Rough figures, taken from calculations and perturbed at random

We ran approximate hybrid DFT (HSE06) on a defect pair of a substitutional strontium impurity at the lanthanum site and a substitutional nitrogen impurity at the oxygen site (Sr$_{La}$–N$_{O}$) in rhombohedral LaAlO$_{3}$ in R$\bar{3}$c and found that its binding energy E$_{b}$ ((N$_{O}$–Sr$_{La}$)$^{3+}$ formed from N$_{O}^{4+}$ + Sr$_{La}^{1-}$, positive = bound) is 0.37 eV. When a defect pair of the oxygen interstitial and a substitutional chlorine impurity at the carbon site (O$_{i}$–Cl$_{C}$) in 4H-SiC is calculated with approximate hybrid DFT (HSE06), the binding energy E$_{b}$ ((Cl$_{C}$–O$_{i}$)$^{3+}$ formed from Cl$_{C}^{3+}$ + O$_{i}^{0}$, positive = bound) is 0.31 eV. We ran approximate hybrid DFT (HSE06) on C on As's site next to S on As's site in zinc-blende GaAs in F-43m and found that its binding energy E$_{b}$ ((C$_{As}$–S$_{As}$)$^{0}$ formed from C$_{As}^{1-}$ + S$_{As}^{1+}$, positive = bound) is 0.16 eV. We ran approximate hybrid DFT (HSE06) on a defect pair of interstitial oxygen and a substitutional tin impurity at the indium site (O$_{i}$–Sn$_{In}$) in bixbyite In$_{2}$O$_{3}$ and found that its binding energy E$_{b}$ ((Sn$_{In}$–O$_{i}$)$^{1-}$ formed from Sn$_{In}^{1+}$ + O$_{i}^{2-}$, positive = bound) is 0.44 eV. When a defect pair of a missing gallium atom and a substitutional sulfur impurity at the nitrogen site (v$_{Ga}$–S$_{N}$) in wurtzite GaN is calculated with approximate hybrid DFT (HSE06) (remark: S_N–v_Ga can rearrange into a lower defect), the binding energy E$_{b}$ (Fermi energy at the conduction band edge, positive = bound) is 3.02 eV. When a defect pair of a substitutional sulfur atom and a substitutional nitrogen atom (S$_{Si}$–N$_{Si}$) in diamond cubic Si in Fd$\bar{3}$m is calculated with approximate hybrid DFT (HSE06), the binding energy E$_{b}$ (Fermi energy at the valence band edge, positive = bound) is 1.96 eV. When a defect pair of a substitutional nitrogen impurity at the oxygen site and a substitutional nitrogen impurity at the oxygen site (N$_{O}$–N$_{O}$) in θ-Al$_{2}$O$_{3}$ in C2/m is calculated with approximate hybrid DFT (HSE06), the binding energy E$_{b}$ ((N$_{O}$–N$_{O}$)$^{2-}$ formed from N$_{O}^{1-}$ + N$_{O}^{1-}$, positive = bound) is -0.74 eV. When a defect pair of a substitutional titanium impurity at the hafnium site and a substitutional aluminum impurity at the hafnium site (Ti$_{Hf}$–Al$_{Hf}$) in ordered Hf$_{0.5}$Zr$_{0.5}$O$_{2}$ in Pc (modeled as an ordered alloy) is calculated with approximate hybrid DFT (HSE06) (remark: Al_Hf–Ti_Hf can rearrange into a lower defect), the binding energy E$_{b}$ ((Al$_{Hf}$–Ti$_{Hf}$)$^{2-}$ formed from Al$_{Hf}^{1-}$ + Ti$_{Hf}^{1-}$, positive = bound) is -0.29 eV. We ran approximate hybrid DFT (HSE06) on a defect pair of a substitutional sulfur impurity at the oxygen site and a substitutional chlorine impurity at the oxygen site (S$_{O}$–Cl$_{O}$) in beta-Ga$_{2}$O$_{3}$ and found that its binding energy E$_{b}$ (Fermi energy at the conduction band edge, positive = bound) is -0.25 eV. We ran approximate hybrid DFT (HSE06) on a vacancy of O next to a vacancy of O in rutile SnO2 in P42/mnm (remark: v_O–v_O(+4) may not be converged) and found that its binding energy E$_{b}$ ((v$_{O}$–v$_{O}$)$^{4+}$ formed from v$_{O}^{2+}$ + v$_{O}^{2+}$, positive = bound) is -0.7 eV. When an oxygen–magnesium divacancy (v$_{O}$–v$_{Mg}$) in periclase (MgO) is calculated with approximate hybrid DFT (HSE06), the binding energy E$_{b}$ (Fermi energy at mid-gap, positive = bound) is 1.84 eV. We ran approximate hybrid DFT (HSE06) on a defect pair of a substitutional sulfur impurity at the nitrogen site and a substitutional germanium impurity at the aluminum site (S$_{N}$–Ge$_{Al}$) in wurtzite AlN and found that its binding energy E$_{b}$ ((Ge$_{Al}$–S$_{N}$)$^{2+}$ formed from Ge$_{Al}^{1+}$ + S$_{N}^{1+}$, positive = bound) is -0.49 eV. When Na on Sn's site next to Y on Sn's site in α-SnO in P4/nmm is calculated with approximate hybrid DFT (HSE06), the binding energy E$_{b}$ ((Na$_{Sn}$–Y$_{Sn}$)$^{0}$ formed from Na$_{Sn}^{1-}$ + Y$_{Sn}^{1+}$, positive = bound) is -0.11 eV. We ran approximate hybrid DFT (HSE06) on O on N's site next to O on N's site in beta-Si3N4 in P63/m (remark: the host may rearrange around O_N–O_N(-2); the host may rearrange around O_N(-1)) and found that its binding energy E$_{b}$ ((O$_{N}$–O$_{N}$)$^{2-}$ formed from O$_{N}^{1-}$ + O$_{N}^{1-}$, positive = bound) is 0.33 eV. We ran approximate hybrid DFT (HSE06) on the divacancy (v$_{C}$–v$_{C}$) in cubic diamond (C) and found that its binding energy E$_{b}$ (neutral defects, positive = bound) is 3.32 eV. When a defect pair of the hydrogen interstitial and a substitutional lanthanum impurity at the zirconium site (H$_{i}$–La$_{Zr}$) in monoclinic ZrO$_{2}$ in P2$_{1}$/c is calculated with approximate hybrid DFT (HSE06), the binding energy E$_{b}$ (neutral defects, positive = bound) is 4.38 eV.